Surrogate-model predictions

crystal  functional  remark  interface separation energy [J/m^2]
hexagonal Ru7B3 (0001)/tungsten (111) [Im-3m] junction  ML-r2SCAN+rVV10  -  5.71
cubic scandium trialuminide (111)/tetragonal tetrapalladium sulfide (100) junction  ML-r2SCAN+rVV10  -  4.33
cubic cesium auride (100)/monoclinic alumina (100) junction  ML-r2SCAN+rVV10  -  0.35
Cmcm ScSi(010) on I-42m Cu2HgGeS4(110)  ML-r2SCAN+rVV10  this method failed a lab check: work of separation  1.92
tetragonal niobium tetratelluride (110)/tetragonal Pd4Se (110) junction  ML-r2SCAN+rVV10  -  1.94
tetragonal tantalum arsenide (103)/cubic rhodium (100) junction  ML-r2SCAN+rVV10  -  3.77
tetragonal titanium trialuminide (101)/cubic LaPb3 (110) junction  ML-r2SCAN+rVV10  -  1.94
P-3m1 Ag2F(10-10) on P4/nmm LaOBr(001)  ML-r2SCAN+rVV10  this method failed a lab check: work of separation  0.62